ML-r²SCAN with hybrid band edges predicts that amorphous B0.8Ga0.2O1.5 on SiGe3 (remark: a learned potential made the glass; this method failed a lab check) has an electron tunneling barrier of 3.26 eV.
ML-r2SCAN predicts that monoclinic Ge7 S2 Se2 (20-1) (#8) has a work function of 4.78 eV.
ML-r2SCAN predicts that Hf0.77P0.23O2.115 glass (remark: a learned potential made the glass) has an ε(0) of 13.6.
ML-LDA predicts that rhombohedral In2 Ti5 (#166) has a shear modulus of elasticity of 43.4 GPa.